Surrogate-model predictions

MgO (space group Fm-3m), interstitial Cl diffusion, rock-salt, charge -1; ML-predicted r2SCAN; migration barrier: 1.46 eV